Neural-network predictions for materials that may not exist:

| Crystal | Space group | Theory | Remark | Result |
|---|---|---|---|---|
| ZnSb3S8 | R-3m | ML-r²SCAN+rVV10 | probably metallic, and in good metals electrons carry most of the heat | minimum lattice contribution to the thermal conductivity 0.585 W/(m·K) |
| AlGa3Fe6Ni | P1 | ML-r²SCAN | - | θ$_D$ 416 K |